Machine-learning estimates, not calculations

N substituting for C adjacent to Bi substituting for Si in 3C-silicon carbide was studied in estimated hybrid DFT (HSE06), where its association energy (positive = bound) for neutral defects equals 0.44 eV.